1. monoclinic zinc pyrovanadate (space group No. 12): ML-DFT (r2SCAN) CBM effective mass 2.08 mₑ
2. monoclinic As2CdS4 (space group No. 12): ML-r2SCAN+rVV10 CBM effective mass 0.34 mₑ